# Machine-learning estimates for real and hypothetical materials (not simulated directly)

1. non-crystalline Mo-B (44 at.% B, balance Mo): ML-DFT-r2SCAN (remark: a learned potential made the glass) density 8.4 g/cm³
2. a-La-Fe-B (42 at.% Fe and 7 at.% B, balance La): ML-DFT-r2SCAN (remark: a learned potential made the glass) density 6.4 g/cm³